Machine-learning estimates, not calculations

crystal; symmetry; case; functional; remark; result
alpha-quartz SiO2; P3221, trigonal; nearest-neighbor Li_Si–Sn_Si pair; ML-predicted DFT-HSE06; shallow levels aren't counted; (-2/-3) defect level below the bottom of the conduction band 3.46 eV
sinoite (Si2N2O); -; nearest-neighbor P_O–Te_O pair; estimated DFT-HSE06; shallow levels aren't counted; (0/-1) defect level below the bottom of the conduction band 3.83 eV